{"formula": "BrH₇I₂N₂P₂Pb", "sg": "P1", "xc": "ML-optB86b-vdW", "E_f [eV per atom]": -0.43}
{"formula": "Cr₃MnPd₁₂", "sg": "P4/mmm", "xc": "ML-r2SCAN", "Drude plasma energy ħΩ_p [eV]": 3.81}
{"formula": "MgWO4", "sg": "C2/m", "case": "W and Mg on each other's sites, charge: 0", "xc": "ML-r²SCAN+U", "formation energy of a pair of neighbouring anti-site defects [eV]": 4.03}
{"formula": "Cr₂Li₃NpTe₆", "sg": "I4₁/amd", "xc": "ML-HSE06", "estimated energy band gap [eV]": 0.00}